Surrogate-model predictions

formula; method; remark; result
MAX-phase Ti2AlN(0001)/orthorhombic dicesium trisulfide (110) stack; ML-estimated r²SCAN+rVV10; this method failed a lab check: work of separation; work of interfacial separation 1.45 J m-2
bcc tungsten(110)/spinel zinc chromite (100) stack; ML-estimated r²SCAN+rVV10; this method failed a lab check: work of separation; work of interfacial separation 2.81 J m-2
Imma Ca3GeO(121) on Pm-3m PbTiO3(110); ML-estimated r²SCAN+rVV10; -; work of interfacial separation 1.66 J m-2
fcc silver(111)/pyrochlore bismuth ruthenate (110) stack; ML-estimated r²SCAN+rVV10; -; work of interfacial separation 1.36 J m-2
lanthanum(001) in contact with palladium silicide (11−21); ML-estimated r²SCAN+rVV10; this method has passed no lab check, and failed one on pairs that react; work of separation (WoS) 2.77 J m-2
cubic V3Ge(100)/rhombohedral barium hexafluorostannate (01-12) stack; ML-estimated r²SCAN+rVV10; this method failed a lab check: work of separation; work of interfacial separation 1.51 J m-2
orthorhombic platinum digermanide (010)/hexagonal YCuO2(11-20) stack; ML-estimated r²SCAN+rVV10; this method failed a lab check: work of separation; work of interfacial separation 1.19 J m-2
tetragonal Ba2ZnN2(110)/orthorhombic magnesium heptaboride (011) stack; ML-estimated r²SCAN+rVV10; -; work of interfacial separation 1.75 J m-2
cubic niobium-tin(110)/hexagonal Ti2GaC(10-10) stack; ML-estimated r²SCAN+rVV10; -; work of interfacial separation 3.51 J m-2
hexagonal strontium(10-10)/cubic iridium(110) stack; ML-estimated r²SCAN+rVV10; -; work of interfacial separation 3.5 J m-2
tetragonal Nb5Se4(110)/CaFe2O4-type strontium yttrium oxide (001) stack; ML-estimated r²SCAN+rVV10; this method failed a lab check: work of separation; work of interfacial separation 0.87 J m-2
MAX-phase Ti2AlN(0001)/orthorhombic Y3Ge4(001) stack; ML-estimated r²SCAN+rVV10; -; work of interfacial separation 3.43 J m-2
bcc molybdenum(110)/rhombohedral Sb2Te2Se(0001) stack; ML-estimated r²SCAN+rVV10; this method failed a lab check: work of separation; work of interfacial separation 1.7 J m-2
NiAl(110) on Li3PO4(110) (lithiophosphate structure); ML-estimated r²SCAN+rVV10; this method failed a lab check: a work of adhesion's change between two substrates; work of separation (WoS) 0.57 J m-2
hexagonal tungsten disulfide (0001)/trigonal BaMg2Bi2(0001) stack; ML-estimated r²SCAN+rVV10; -; work of interfacial separation 0.38 J m-2
orthorhombic Ag3Sn(100)/α-Ti3AlC2(0001) stack; ML-estimated r²SCAN+rVV10; -; work of interfacial separation 3.56 J m-2
rhombohedral SmSI(0001)/cubic barium fluoride (111) stack; ML-estimated r²SCAN+rVV10; -; work of interfacial separation 0.3 J m-2
P42/mnm V8N(100) on Pmmn TaNi3(010); ML-estimated r²SCAN+rVV10; -; work of interfacial separation 5.39 J m-2
tetragonal molybdenum disilicide (001)/tetragonal NbPd3(112) stack; ML-estimated r²SCAN+rVV10; -; work of interfacial separation 3.87 J m-2
hexagonal scandium diboride (10-11)/pyrite-type palladium diarsenide (110) stack; ML-estimated r²SCAN+rVV10; -; work of interfacial separation 2.39 J m-2
cubic manganese selenide (100)/cubic lanthanum aluminate (100) stack; ML-estimated r²SCAN+rVV10; -; work of interfacial separation 1.25 J m-2
hexagonal beryllium(0001)/chalcopyrite magnesium germanium phosphide (101) stack; ML-estimated r²SCAN+rVV10; this method failed a lab check: work of separation; work of interfacial separation 1.21 J m-2
Fm-3m Ni(100) on Pnma BiCuS2(001); ML-estimated r²SCAN+rVV10; this method failed a lab check: work of separation; work of interfacial separation 2.48 J m-2
Cmcm ScSi(010) on P42/mnm ZnF2(100); ML-estimated r²SCAN+rVV10; this method failed a lab check: work of separation; work of interfacial separation 1.44 J m-2